Learned estimates of DFT results (not calculations):

ML-r2SCAN run on crystalline Ni3W on top of Al2O3, interfacial oxygen 2 nm⁻² (remark: a learned potential made the glass; this method failed a lab check) finished: WF_eff = 4.69 eV
ML-r2SCAN run on crystalline ScZrN2 on amorphous ZrO2 with 4.5 O/nm² between them (remark: a learned potential made the glass; this method failed a lab check) finished: WF_eff = 4.03 eV
ML-r2SCAN run on largely disordered LaY on top of ZrO2, interfacial oxygen 4.5 nm⁻² (remark: a learned potential made the glass; this method failed a lab check) finished: WF_eff = 3.47 eV
ML-r2SCAN run on crystalline LuN on top of HfO2, interfacial oxygen 2 nm⁻² (remark: a learned potential made the glass; this method failed a lab check) finished: WF_eff = 4.43 eV
ML-r2SCAN run on crystalline Ti3AlN4 on top of HfO2, interfacial oxygen 2 nm⁻² (remark: a learned potential made the glass; this method failed a lab check) finished: WF_eff = 4.15 eV
ML-r2SCAN run on crystalline Zn3Hf on top of Al2O3 (remark: a learned potential made the glass; this method failed a lab check) finished: WF_eff = 3.83 eV
ML-r2SCAN run on largely disordered Ta3Ca on top of HfO2 (remark: a learned potential made the glass; this method failed a lab check) finished: WF_eff = 3.44 eV
ML-r2SCAN run on crystalline V3HfC4 on top of HfO2, interfacial oxygen 4.5 nm⁻² (remark: a learned potential made the glass; this method failed a lab check) finished: WF_eff = 3.93 eV